Estimates, from a fitted model

# ML-estimated T_m [K]; ML-estimated Debye temperature θ_D [kelvins]; ML-estimated thermal conductivity k [W/(cm K)]; ML-estimated linear thermal expansion coefficient [10⁻⁶/K]
Fe2C3N5: 1110, 479, 0.086, 11
calcium telluride (CaTe5): 829, 151, 0.084, 18
H9Se3C6I: 410, 181, 0.0215, 28
CuHgGaSe3: 1107, 203, 0.0104, 7.7
K9Pr3SiBr22: 822, 148, 0.00392, 36
barium iron silver telluride (Ba2FeAg16Te11): 1123, 147, 0.00287, 20
potassium praseodymium silver selenide (KPr2AgSe4): 1422, 205, 0.0114, 15
AlCu2 intermetallic: 1187, 375, 1.23, 17
BiFe2 intermetallic: 1146, 218, 0.068, 17
Se4O9: 453, 222, 0.0226, 29
NCl3 (nitrogen trichloride): 192, 160, 0.0158, 37
Ba4H4Rh: 884, 168, 0.0171, 21
rubidium aluminum selenide (RbAl3Se5): 1189, 198, 0.0118, 18
La2Ge5Pt3: 1561, 272, 0.098, 12
Tb26Ru8Rh9: 1283, 194, 0.0448, 11
thallium cobalt iodide (TlCoI3): 701, 110, 0.0055, 25
Sr3F2O2: 2059, 388, 0.0361, 16
GdCo3: 1449, 266, 0.122, 12
tantalum cobalt arsenide (TaCoAs): 1759, 339, 0.052, 10
Ag2Fe2Se4SnTe: 1003, 179, 0.0064, 9
KCaCl3 (potassium calcium chloride): 968, 253, 0.0188, 29
MgBi intermetallic: 745, 159, 0.162, 18
TaC2: 3143, 651, 0.51, 5.9
CeCr4 intermetallic: 1507, 317, 0.101, 9